SnO monolayer/TiS2 interface / ML-r²SCAN+rVV10 / energy per unit area to separate the interface into unrelaxed slabs 0.25 J/m^2
MoSi2N4 monolayer/TiC(100) interface / ML-r²SCAN+rVV10 / energy per unit area to separate the interface into unrelaxed slabs 0.39 J/m^2
monolayer GaS on Zn(10-10) / ML-r²SCAN+rVV10 / energy per unit area to separate the interface into unrelaxed slabs 0.31 J/m^2
MoSSe monolayer (S side down)/ZrSiSe interface / ML-r²SCAN+rVV10 / energy per unit area to separate the interface into unrelaxed slabs 0.30 J/m^2
monolayer PtTe2 on NiSi2(110) / ML-r²SCAN+rVV10 / energy per unit area to separate the interface into unrelaxed slabs 0.65 J/m^2
SnSe monolayer/VTe2 interface / ML-r²SCAN+rVV10 / energy per unit area to separate the interface into unrelaxed slabs 0.37 J/m^2
PdSe2 monolayer/Cu(111) interface / ML-r²SCAN+rVV10 / energy per unit area to separate the interface into unrelaxed slabs 1.87 J/m^2
h-BN monolayer/Co(0001) interface / ML-r²SCAN+rVV10 / energy per unit area to separate the interface into unrelaxed slabs 0.86 J/m^2
BiOBr monolayer/Ta2Se interface / ML-r²SCAN+rVV10 / energy per unit area to separate the interface into unrelaxed slabs 0.27 J/m^2
WSSe monolayer (S side down)/ZrC(100) interface / ML-r²SCAN+rVV10 / energy per unit area to separate the interface into unrelaxed slabs 0.54 J/m^2
GaTe monolayer/Pd(111) interface / ML-r²SCAN+rVV10 / energy per unit area to separate the interface into unrelaxed slabs 1.44 J/m^2
monolayer PbI2 on NbSe2 / ML-r²SCAN+rVV10 / energy per unit area to separate the interface into unrelaxed slabs 0.20 J/m^2